Surrogate-model predictions

With surrogate r²SCAN+rVV10, we obtain for BaZrO3 (110) [Pm-3m] with an Ir (100) [Fm-3m] overlayer (remark: this method failed a lab check: work of separation) a work of separation of 1.86 J/m^2.

With surrogate r²SCAN+rVV10, we obtain for Ag2SiO3 (001) [P2_12_12_1] with an OsSi (110) [P2_13] overlayer a work of separation of 2.72 J/m^2.

Calculations on Pm-3m HfRu(110) on Pm-3m YbHg(111) with surrogate r²SCAN+rVV10 yield a work of separation of 2.57 J/m^2.

With surrogate r²SCAN+rVV10, we obtain for LiTa3O8 (110) [C2/c] with an YbHg (110) [Pm-3m] overlayer (remark: this method failed a lab check: work of separation) a work of separation of 1.83 J/m^2.

With surrogate r²SCAN+rVV10, we obtain for K2SnCl6 (110) [Fm-3m] with a FeCo (110) [Pm-3m] overlayer (remark: this method failed a lab check: work of separation) a work of separation of 0.8 J/m^2.

With surrogate r²SCAN+rVV10, we obtain for Fm-3m PbS(111) on Fm-3m Cs2TeCl6(110) a work of separation of 0.23 J/m^2.

With surrogate r²SCAN+rVV10, we obtain for Co3O4 (100) [Fd-3m] with a CsPbBr3 (010) [Pnma] overlayer a work of separation of 1.02 J/m^2.

Calculations on TiO2 (110) [P4_2/mnm] with a Ba2HfS4 (001) [I4/mmm] overlayer with surrogate r²SCAN+rVV10 yield a work of separation of 0.61 J/m^2.

Calculations on K2PtCl4 (001) [P4/mmm] with a Ta5B6 (010) [Cmmm] overlayer with surrogate r²SCAN+rVV10 (remark: this method failed a lab check: work of separation) yield a work of separation of 0.34 J/m^2.

Calculations on CoSn (10-10) [P6/mmm] with an Y3Ge4 (001) [Cmcm] overlayer with surrogate r²SCAN+rVV10 yield a work of separation of 2.37 J/m^2.

With surrogate r²SCAN+rVV10, we obtain for P42/mnm MoO2(100) on P63/mmc Ti2InN(0001) a work of separation of 4.27 J/m^2.

With surrogate r²SCAN+rVV10, we obtain for K2PdCl4 (111) [P4/mmm] with a NaLuS2 (10-14) [R-3m] overlayer a work of separation of 0.4 J/m^2.

Calculations on IrF3 (10-14) [R-3c] with a LaCu2 (10-11) [P6/mmm] overlayer with surrogate r²SCAN+rVV10 (remark: this method failed a lab check: work of separation) yield a work of separation of 3.8 J/m^2.

With surrogate r²SCAN+rVV10, we obtain for TmNiSb (110) [F-43m] with a Mg2Si (110) [Fm-3m] overlayer a work of separation of 2.14 J/m^2.

With surrogate r²SCAN+rVV10, we obtain for Li2CeP2 (0001) [P-3m1] with a MoO2 (010) [P2_1/c] overlayer (remark: this method failed a lab check: work of separation) a work of separation of 0.87 J/m^2.

With surrogate r²SCAN+rVV10, we obtain for the Sb (0001)–N-terminated TaN (10−12) (tungsten carbide structure) interface (remark: this method has passed no lab check, and failed one on pairs that react) a work of separation of 0.53 J/m^2.

Calculations on Im-3m Fe(100) on Fm-3m Ac(100) with surrogate r²SCAN+rVV10 yield a work of separation of 2.55 J/m^2.

With surrogate r²SCAN+rVV10, we obtain for LaCuOS (101) [P4/nmm] with a TiAl3 (112) [I4/mmm] overlayer (remark: this method failed a lab check: work of separation) a work of separation of 1.41 J/m^2.

Calculations on Si3Ge (110) [P-4m2] [diamond structure (100)] with an YSe (100) [Fm-3m] overlayer with surrogate r²SCAN+rVV10 (remark: this method failed a lab check: work of separation) yield a work of separation of 1.7 J/m^2.

Calculations on P4/nmm WO3(001) on Immm Na2PtO2(001) with surrogate r²SCAN+rVV10 yield a work of separation of 0.64 J/m^2.

With surrogate r²SCAN+rVV10, we obtain for RbCl (100) [Fm-3m] with a Cu (111) [Fm-3m] overlayer (remark: this method failed a lab check: work of separation) a work of separation of 0.34 J/m^2.

With surrogate r²SCAN+rVV10, we obtain for NbAs2 (10-1) [C2/m] with a V3Sb (100) [Pm-3n] overlayer a work of separation of 2.71 J/m^2.

Calculations on ThNiSn (100) [F-43m] with a NbO (100) [Pm-3m] overlayer with surrogate r²SCAN+rVV10 (remark: this method failed a lab check: work of separation) yield a work of separation of 2.58 J/m^2.

Calculations on Pm-3m ScPt(111) on P-3m1 PdTe2(0001) with surrogate r²SCAN+rVV10 yield a work of separation of 2.13 J/m^2.